Estimates, from a fitted model

Recall: the ML-estimated formation energy of AmBr₃ (americium bromide) is -2.0 eV/atom.